Machine-learning estimates (not calculations)

tetragonal zirconia(100)/monoclinic SrBiO$_3$(10-1) by ML-r2SCAN+rVV10 with HSE06 band edges → E$_v$(ZrO$_2$) - E$_v$(SrBiO$_3$) -1.9 eV